Learned estimates of DFT results for materials that may not exist:

When FeMo [Fd-3m, no. 227] is calculated with ML-DFT-r2SCAN, the mean linear thermal expansion at 300 K is 7.7 ppm/K.
When Th2(CN2)N2 [P-3m1, no. 164] is calculated with ML-DFT-r2SCAN, the mean linear thermal expansion at 300 K is 6.6 ppm/K.
When CaSi2SCl2O7 [C2/m, no. 12] is calculated with ML-r²SCAN, quasi-harmonic to first order, the mean linear thermal expansion at 300 K by r2SCAN is 15.3 10⁻⁶/K.
When Rh5Pd [Cmmm, no. 65] is calculated with ML-r²SCAN, quasi-harmonic to first order, the mean linear thermal expansion at 300 K by r2SCAN is 9.1 10⁻⁶/K.
When FeRhSb4 [P-1, no. 2] is calculated with ML-DFT-r2SCAN, the mean linear thermal expansion at 300 K is 10.1 ppm/K.
We ran ML-r²SCAN+rVV10, quasi-harmonic to first order on Zr3TiAs2 [Immm, no. 71] and found that its mean linear thermal expansion at 300 K by r2SCAN is 7.8 10⁻⁶/K.
We ran ML-r²SCAN, quasi-harmonic to first order on YZnFe4 [F-43m, no. 216] and found that its mean linear thermal expansion at 300 K by r2SCAN is 15.0 10⁻⁶/K.
We ran ML-DFT-r2SCAN on Mg5GeMo2 [P63/mcm] and found that its mean linear thermal expansion at 300 K is 13.4 ppm/K.
When Lu2Ge2O7 [P-421c, no. 114] is calculated with ML-r²SCAN, quasi-harmonic to first order, the mean linear thermal expansion at 300 K by r2SCAN is 4.2 10⁻⁶/K.
We ran ML-r²SCAN, quasi-harmonic to first order on Ga4AsN3 [P-43m, no. 215] and found that its mean linear thermal expansion at 300 K by r2SCAN is 4.9 10⁻⁶/K.
When PrMgZnPd4 [P-6m2, no. 187] is calculated with ML-r²SCAN, quasi-harmonic to first order, the mean linear thermal expansion at 300 K by r2SCAN is 13.8 10⁻⁶/K.
When Y5IrRh5 [Fm-3m] is calculated with ML-DFT-r2SCAN, the mean linear thermal expansion at 300 K is 9.5 ppm/K.
We ran ML-r²SCAN, quasi-harmonic to first order on Ba27In4Si2Rh2 [Fm-3m, no. 225] and found that its mean linear thermal expansion at 300 K by r2SCAN is 19.0 10⁻⁶/K.
When CaPd2Si [P63/mmc, no. 194] is calculated with ML-r²SCAN, quasi-harmonic to first order, the mean linear thermal expansion at 300 K by r2SCAN is 14.2 10⁻⁶/K.
We ran ML-r²SCAN, quasi-harmonic to first order on HfTiCo7Ge6C [Cmcm, no. 63] and found that its mean linear thermal expansion at 300 K by r2SCAN is 10.4 10⁻⁶/K.
We ran ML-r²SCAN, quasi-harmonic to first order on Y2Ru5InB2 [P4/mbm, no. 127] and found that its mean linear thermal expansion at 300 K by r2SCAN is 8.8 10⁻⁶/K.